La5HfTe4 [I4/m] by ML-r2SCAN+rVV10 -> plasma frequency 2.49 eV
PdPt$_3$ [Pm$\bar{3}$m], single Pd ↔ Pt site swap, charge: 0 by ML-r2SCAN -> energy to exchange two nearby atoms 0.26 eV
AcSb$_3$F$_{13}$ [P4/mmm] by ML-r2SCAN -> hole mass 2.41 m_e
Hf3Cd2SiNi2O12 [P63/m], (10-10) surface by ML-r2SCAN+U -> ionization potential 6.04 eV
GaN(10$\bar{1}$0)–Gd$_3$Si$_5$ interface by ML-r2SCAN -> interface energy 0.49 J/m²
Cd$_5$MgO$_6$ [C2/m] by ML-r2SCAN (remark: without LO-TO splitting) -> highest zone-center phonon frequency 480 cm⁻¹
Ba4P2O [I4/mmm], (001) surface, from the bulk band edges by ML-r2SCAN -> ionization potential 3.04 eV
HgGa$_4$As$_4$Se [R3m], Y$_{\mathrm{Hg}}$ defect by ML-HSE06 (remark: further charges may be stable) -> transition level above valence band (+1/0) 0.96 eV
Rb2PbCl6 [Fm-3m] by ML-r2SCAN+rVV10 -> mean electron effective mass 0.47 electron masses
AgTeS$_2$O$_8$ [C2/m] by ML-GW (G0W0@r2SCAN) -> estimated band gap 3.06 eV
In$_2$Fe$_2$O(KO$_3$)$_2$ [C2/m] by ML-r2SCAN -> hole mass 4.7 m_e
Si(110)–RuGa interface by ML-r2SCAN with HSE06 band edges (remark: this method failed a lab check) -> electron barrier 0.62 eV